# Approximate values from a learned model

1. (101) K3Zn(NO3)Cl4 surface in Pnma: ML-r²SCAN ionization potential 6.0 eV
2. (0001) MgBa2As2 surface in P-3m1: ML-r²SCAN+rVV10 ionization potential 2.7 eV
3. (100) LuYGaSbO7 surface in Imma: ML-r²SCAN+rVV10 ionization potential 6.0 eV
4. NaY2VO4 in I4/mcm, (310) surface: ML-r²SCAN ionization potential 2.3 eV
5. (031) mullite-type PrMn2O5 surface: ML-r²SCAN+rVV10 (remark: 4f levels left out) ionization potential 5.1 eV
6. GaAlB2As4 in I-4, (211) surface: ML-r²SCAN ionization potential 5.2 eV
7. (01-1) Cu3Nb2O8 surface in P-1: ML-r²SCAN+U+rVV10 ionization potential 7.1 eV
8. (110) NaZnSnAs surface in P212121: ML-r²SCAN ionization potential 3.8 eV
9. (11-22) K3V5O14 surface in P31m: ML-r²SCAN+rVV10 ionization potential 6.8 eV
10. AlO(OH) in Cmc21, (100) facet: ML-r²SCAN+rVV10 ionization potential 6.7 eV
11. (110) MgZrNi2Bi2 surface in I-42d: ML-r²SCAN ionization potential 4.0 eV
12. (110) Al4SnS7 surface in Pmn21: ML-r²SCAN ionization potential 6.2 eV
13. (114) ZnIn2SnP4 surface in I-4: ML-r²SCAN ionization potential 5.3 eV
14. (100) NaBiS2 surface in I41/amd: ML-r²SCAN ionization potential 4.9 eV
15. (10-11) Ba3Ca3Ti4O14 surface in P-3m1: ML-r²SCAN ionization potential 5.1 eV
16. (11-20) K6ZnSe4 surface in P63mc: ML-r²SCAN ionization potential 2.9 eV